Approximate values from a learned model (not calculations).

## Li2Ni3(011) (P-1)
ML-DFT-r2SCAN results
surface formation energy: 1.17 J/m2

## β-Al1.5In0.25Ga0.25O3/β-AlGaO3 heterojunction, pseudomorphic on β-Ga2O3(−201)
an ML model of a dielectric-dependent hybrid + spin-orbit coupling results
remark: this method failed a lab check
band offset VBM(first layer) − VBM(second layer): 0.01 eV